Estimates for ideal, clean interfaces

{"formula": "orthorhombic V3B4(001)/rhombohedral AlF3(01-12)", "xc": "ML-r2SCAN+rVV10", "remark": "this method failed a lab check: work of separation", "W_sep [J m-2]": 0.7}
{"formula": "pyrochlore La2Sn2O7(100)/hexagonal GaN(11-20)", "xc": "ML-r2SCAN+rVV10", "W_sep [J m-2]": 1.62}
{"formula": "I41md TaP(101) on Fm-3m GeTe(110)", "xc": "ML-r2SCAN+rVV10", "remark": "this method failed a lab check: work of separation", "W_sep [J m-2]": 1.59}
{"formula": "cubic RuAl(111)/orthorhombic Ca2SnO4(010)", "xc": "ML-r2SCAN+rVV10", "remark": "this method failed a lab check: work of separation", "W_sep [J m-2]": 2.59}
{"formula": "Fm-3m Xe(110) on P-4m2 InGaAs2(112) [zincblende (110)]", "xc": "ML-r2SCAN+rVV10", "W_sep [J m-2]": 0.22}
{"formula": "CuAu-type NbIr(100)/cubic Rb2Se(110)", "xc": "ML-r2SCAN+rVV10", "remark": "this method failed a lab check: work of separation", "W_sep [J m-2]": 1.31}
{"formula": "L12 ScRh3(100)/cubic RbCl(110)", "xc": "ML-r2SCAN+rVV10", "remark": "this method failed a lab check: work of separation", "W_sep [J m-2]": 0.61}
{"formula": "tetragonal CuAu(110)/trigonal Mg3Sb2(10-11)", "xc": "ML-r2SCAN+rVV10", "remark": "this method failed a lab check: work of separation", "W_sep [J m-2]": 1.35}
{"formula": "antifluorite Ir2P(111)/orthorhombic K2PtS2(011)", "xc": "ML-r2SCAN+rVV10", "remark": "this method failed a lab check: work of separation", "W_sep [J m-2]": 1.14}
{"formula": "I4/mmm Ba2ZrO4(001) on R-3m Sr2NI(0001)", "xc": "ML-r2SCAN+rVV10", "W_sep [J m-2]": 0.21}
{"formula": "rutile-type IrO2(100)/cubic LiCl(100)", "xc": "ML-r2SCAN+rVV10", "remark": "this method failed a lab check: work of separation", "W_sep [J m-2]": 0.89}
{"formula": "cubic LaNi2(110)/A15 W(110)", "xc": "ML-r2SCAN+rVV10", "W_sep [J m-2]": 4.23}
{"formula": "cubic LuMg(110)/layered perovskite Ca3Ti2O7(110)", "xc": "ML-r2SCAN+rVV10", "remark": "this method failed a lab check: work of separation", "W_sep [J m-2]": 1.78}
{"formula": "trigonal TiTe2(0001)/cementite-type Cr3C(001)", "xc": "ML-r2SCAN+rVV10", "W_sep [J m-2]": 2.04}
{"formula": "orthorhombic WP2(021)/trigonal Ac2O3(01-11)", "xc": "ML-r2SCAN+rVV10", "remark": "this method failed a lab check: work of separation", "W_sep [J m-2]": 1.48}
{"formula": "face-centered cubic Pb(100)/tetragonal Ta5Ge3(110)", "xc": "ML-r2SCAN+rVV10", "W_sep [J m-2]": 2.07}